# Neural-network predictions for real and hypothetical materials

ML-r2SCAN predicts that ZrZn on GaP(001) has an interface energy per unit area of -0.4 J m⁻².
ML-r²SCAN+rVV10 gives BL ZrO2 (remark: this method failed a lab check) a work of separation W_sep of 0.40 J m⁻².
ML-r²SCAN+rVV10 with HSE06 band edges predicts that the Re(0001)–monolayer MoS2 interface (remark: this method failed a lab check) has an electron injection barrier of 0.6 eV.
ML-r²SCAN+rVV10 predicts that (S8)3(ErI3) (R3m) has a me* of 2.6 m_e.
ML-r2SCAN gives Sr2InF7 (P21/c) (at 300 K) a κL (isotopically pure) of 1.6 W/mK.
ML-r2SCAN gives TaB2 on ZnTe(110) an interface energy per unit area of 1.4 J m⁻².
ML-r2SCAN predicts that RhTe/SiGe(001) has an interface energy per unit area of 0.0 J m⁻².
ML-r2SCAN gives the (100) surface of Th2S3F2 (Ia-3d) a surface formation energy of 0.7 J m⁻².
ML-r²SCAN+rVV10 predicts that the (023) surface of BaAs2S4 (Cmcm) has a surface formation energy of 0.3 J m⁻².
ML-r²SCAN+U gives BaCuP2O7 (P-1) an estimated band gap Eg of 2.6 eV.
ML-r2SCAN predicts that the (102) surface of Ni4Sb2O9 (Pbcn) has a surface formation energy of 1.4 J m⁻².
ML-r²SCAN+rVV10 gives amorphous Si–H (91 at.% Si and 9 at.% H, 2.412 g/cc) (remark: a learned potential made the glass) an E-modulus of 116 GPa.
ML-HSE06 gives NaCdCoF6 (C2/c) a high-frequency dielectric constant of 2.3.
ML-r2SCAN gives SrZn3Ga (I4mm) a ΔEf of -0.3 eV/atom.
an ML model of a dielectric-dependent hybrid+SOC gives AgNbO3/SrHf0.5Ti0.5O3, strained to AgTa0.75Nb0.25O3 (001) (remark: this method failed a lab check) a conduction band discontinuity ΔEc (positive if higher in SrHf0.5Ti0.5O3) of 1.5 eV.
ML-r²SCAN+rVV10 predicts that Ca4SnAs4 (P-42_1c) has a κL (avg., isotopically pure, 300 K, r2SCAN-BTE) of 1.6 W/mK.
ML-r2SCAN predicts that the crystalline Ni3Al/a-ZrO2 interface, with 7 interfacial O atoms per nm² (remark: a learned potential made the glass; this method failed a lab check) has a gate electrode EWF of 4.9 eV.
ML-r2SCAN gives YRh2 on ZnSe(001) an interface energy per unit area of -0.2 J m⁻².
ML-r2SCAN gives the Au3Ti/a-Al2O3 interface, with 2 interfacial O atoms per nm² (remark: a learned potential made the glass; this method failed a lab check) a gate electrode EWF of 4.7 eV.
ML-r²SCAN+D4 predicts that Bi3SbTe6 (R-3m) has an elastic shear modulus of 17 GPa.
ML-r2SCAN predicts that the (001) surface of Ag2Zn3SiAs4 (Pmma) has a surface formation energy of 0.4 J m⁻².
ML-r²SCAN with HSE06 band edges predicts that ZrB12 on Ge(111) (remark: this method failed a lab check) has an electron injection barrier of 0.6 eV.
ML-r2SCAN predicts that Li12Mg3Hf2Zr7N18 (Cm) has an elastic shear modulus of 120 GPa.
ML-r2SCAN gives amorphous Ga0.69Ti0.31O1.655 (remark: a learned potential made the glass) an energy of formation (E_form) of -2.5 eV/atom.